melt-quenched amorphous silicon aluminum hafnium oxide (Al/(Si+Al+Hf) = 0.3, Hf/(Si+Al+Hf) = 0.06) | ML-r2SCAN+rVV10 (remark: a learned potential made the glass) | Young's modulus 80 GPa
a-Co-B-Hf (22 at.% B and 10 at.% Hf, balance Co) | ML-r²SCAN (remark: a learned potential made the glass; the modulus is about 15% above a fully relaxed glass's) | Young's modulus 180 GPa